Surrogate-model predictions

strontium bismuth tantalate (100)/gallium phosphide (110); estimated r2SCAN+rVV10; work of interfacial separation 0.93 J/m^2
aluminum antimonide (110)/palladium diselenide (001); estimated r2SCAN+rVV10; work of interfacial separation 0.26 J/m^2